Estimates, from a fitted model

Furthermore, Ga2AlN3 exhibits an ML-estimated high-frequency permittivity of 4.81.
Summary
Hf0.46Y0.54O1.9
ML-estimated high-frequency dielectric constant: 4.01
The ML-estimated high-frequency dielectric constant of CuRbF3 lies near 2.7.
Similarly, the ML-estimated optical dielectric constant of Be3B4Pb8O17 is 3.7.